ML-r2SCAN predicts that TiCa₂O₄ in Pbam has a r2SCAN-calculated ε_inf of 4.30.
ML-r2SCAN+rVV10 predicts that the Bi (01-12)/single-layer ZrSe₂ contact has an unrelaxed work of adhesion of 0.37 J m⁻².
ML-r2SCAN predicts that DyCoB4 in Pbam has a shear modulus of 185 GPa.
ML-r2SCAN+U+rVV10 predicts that Na₄SeO₅(001) surface in P-1 has a surface energy γ of 0.68 J m⁻².
ML-r2SCAN gives Ba₇AlIr₆O₁₈ in R-3 (remark: without LO-TO splitting) a highest phonon wavenumber at q = 0 (without LO–TO splitting) of 712 cm^-1.
ML-r2SCAN gives the point defect v_Ru⁰ in Ir₃Ru in P6₃/mmc (Ru-rich chemical potentials) a formation energy of 1.76 eV.
ML-r2SCAN gives La4Hf4Ga6PtRh in C2/m a shear modulus of 41.7 GPa.
ML-r2SCAN0 gives Al₂Sr₄NaB₈O₁₈Br₃ in P4₂nm an electronic contribution to the dielectric constant of 2.60.
ML-r2SCAN gives MoNb₂C₂₀ in P1 an estimated band gap of 0.00 eV.
ML-r2SCAN+rVV10 predicts that BeO (10−10) covered by Pt (111) (remark: this method failed a lab check) has an interfacial cleavage energy of 0.79 J m⁻².
ML-r2SCAN with HSE06 band edges gives Al on Be's site in LiBeN in P21/c (remark: further charges may be stable) a (+1/0) donor level above the valence band of 2.94 eV.
ML-r2SCAN+rVV10 with HSE06 band edges predicts that C2/m CuAl(11-2) on P-3m1 Ge2Sb2Te5(0001) (remark: this method failed a lab check) has an n-type SBH of -0.03 eV.
ML-r2SCAN predicts that amorphous SiO2/HfO2 with an oxide layer of 75% In and 25% Nb (remark: a learned potential made the glass; this method failed a lab check; the HfO2 is largely crystalline) has a change in threshold voltage of -0.121 V.
ML-r2SCAN+rVV10 predicts that the Fe (110)/single-layer PbI₂ contact has an unrelaxed work of adhesion of 1.32 J m⁻².
ML-r2SCAN predicts that W₃Tl₈O₁₃ in P2 has an estimated band gap of 2.45 eV.
ML-r2SCAN predicts that Y2S3 in R-3c (at 300 K) has a lattice contribution to thermal conductivity in the isotopically pure limit of 6.0 W m-1 K-1.